Formula, Space group, Theory, Remark, Result
a-Si0.91Al0.09OxNy (N/(N+O) = 0.67), -, ML-r²SCAN+rVV10, a learned potential made the glass, tensile modulus 202 GPa
AlTiIr2, Pmmn, ML-r²SCAN, -, modulus of rigidity (G) 105 GPa
amorphous Fe53B40Zr7, -, ML-r²SCAN, a learned potential made the glass, mass density (ρ) 6.8 g/cm3
FeGe15C8N32, P1, ML-r²SCAN, -, modulus of rigidity (G) 27 GPa